These calculated values have been blurred a little, so none is exact

| Formula | Symmetry | Case | Functional | Remark | Result |
|---|---|---|---|---|---|
| SnO | P4/nmm | vanadium migration by the interstitial mechanism, tetragonal, charge +3 | approximate HSE06 | The search reached its limit of time before it had tried every likely hop, so a lower path is likelier than usual; r2SCAN's barrier changed by +0.93 eV from the smaller supercell to the larger, so it may not be converged in the cell's size; The lowest form's or the saddle's largest moves, in the smaller cell and then in HSE06, add up to over 0.8 Å, so HSE06's value is less sure | E_m in the (0 0 1) plane 1.5 eV |
| zinc-blende GaAs | - | P on the As site paired with a As vacancy in charge state +1 | approximate HSE06 | - | migration enthalpy (in all three dimensions) 2.7 eV |
| zinc-blende GaSb | - | +1 state of Zr interstitial, unpaired electrons: 3 | approximate HSE06 | If the spin changes on the way, to 1 unpaired electrons, the barrier in r2SCAN could be as low as 1.47 eV | diffusion barrier (in all three dimensions) 1.5 eV |
| HfO2 | - | Be on interstitial sites with charge +2, polar orthorhombic | approximate r2SCAN | - | energy barrier for diffusion (excluding formation) (along [0 0 1]) 1.03 eV |
| bixbyite In2O3 | - | He(i) with charge 0 | approximate r2SCAN | - | long-range migration barrier (in all three dimensions) 0.56 eV |
| AlAs | - | Mo_int [0], zinc-blende | approximate r2SCAN | At the highest saddle the closed shell isn't the lowest electronic state; If the spin changes on the way, to 4 unpaired electrons, the barrier in r2SCAN could be as low as 2.25 eV; If the spin changes on the way, to 4 unpaired electrons, the barrier in HSE06 could be as low as 2.22 eV; If the spin changes on the way, to 2 unpaired electrons, the barrier in r2SCAN in the smaller cell could be as low as 2.72 eV | migration barrier (in all three dimensions) 3.3 eV |
| BN | F-43m | La on B moving with a neighbouring V_B in charge state -3, zinc-blende | approximate r2SCAN | - | activation energy for migration (in all three dimensions) 4.85 eV |
| ZnS | F-43m | O migration by the vacancy mechanism, zinc-blende, on S's site, paired with a vacancy of S, charge 0 | approximate HSE06 | - | energy barrier for diffusion (excluding formation) (in all three dimensions) 2.97 eV |
| InGaZnO4 | - | Al in interstitial configuration in charge state +3, ordered crystalline | approximate r2SCAN | r2SCAN's barrier changed by +0.46 eV from the smaller supercell to the larger, so it may not be converged in the cell's size; In r2SCAN a form with the displaced host atom further from the guest, or the host further rearranged, lies up to 0.2 eV below the lowest compact form | migration energy (along [0 1 0]) 1.23 eV |
| GaN | P63mc | Br_int(+1), wurtzite | approximate r2SCAN | In r2SCAN a form with the displaced host atom further from the guest, or the host further rearranged, lies up to 0.2 eV below the lowest compact form | activation energy for migration (within the (0 0 1) plane) 0.98 eV |
| ZrSiO4 | I41/amd | fluorine migration by the vacancy mechanism, zircon-type, on O's site, paired with a vacancy of O, charge +1 | approximate r2SCAN | At the highest saddle the closed shell isn't the lowest electronic state | energy barrier for diffusion (excluding formation) (in all three dimensions) 3.81 eV |
| Ge | - | vacancy-assisted Bi on Ge sites (with V_Ge) in charge state -2, diamond-cubic, unpaired electrons: 1 | approximate r2SCAN | At the lowest form or the saddle a carrier is only weakly bound, and spreads over much of the supercell; The program warned of excitonic_instability at the lowest form or on the highest hop, so an electronic state may not be the lowest | diffusion barrier (in all three dimensions) 1.51 eV |
| LaAlO3 | - | Li on interstitial sites with charge +1, rhombohedral | approximate r2SCAN | - | hopping barrier for long-range diffusion (in all three dimensions) 0.16 eV |
| MgO | - | diffusing In interstitials in charge state +1, rock-salt | approximate HSE06 | - | migration barrier (in all three dimensions) 1.11 eV |
| AlN | P63mc | vacancy-mediated phosphorus diffusion, wurtzite, on N's site, paired with a vacancy of N, charge +1 | approximate HSE06 | - | energy barrier for diffusion (excluding formation) (within the (0 0 1) plane) 5.01 eV |
| θ-Al2O3 | - | Zn_Al bound to a nearest-neighbour Al vacancy with charge -4 | approximate HSE06 | The guest and the vacancy have formal charges of one sign, so they may repel, and be kept together only by the definition | migration barrier (along [0 1 0]) 2.36 eV |